(312) monoclinic Ga5Pt2 surface (C2/c, No. 15)
functional: ML-r²SCAN
work function: 4.38 eV

triclinic Se3S2 (P1, No. 1), at 300 kelvin
functional: ML-r2SCAN+rVV10
isotopically pure lattice thermal conductivity: 0.77 W/(m K)